# Surrogate-model predictions for real and hypothetical materials (not calculations)

amorphous Zr66Pt34 oxide
functional: ML-r2SCAN+rVV10
remark: a learned potential made the glass
energy of formation: -2.95 eV atom⁻¹

non-crystalline Al67H25O8 (2.599 g/cc)
functional: ML-r2SCAN+rVV10
remark: a learned potential made the glass
energy of formation: -0.23 eV atom⁻¹

non-crystalline Fe89H11 (2.136 g/cc)
functional: ML-r2SCAN+rVV10
remark: a learned potential made the glass
energy of formation: 0.21 eV atom⁻¹

amorphous P46Si36Ge18 oxynitride with 34% N
functional: ML-r2SCAN+rVV10
remark: a learned potential made the glass
energy of formation: -1.84 eV atom⁻¹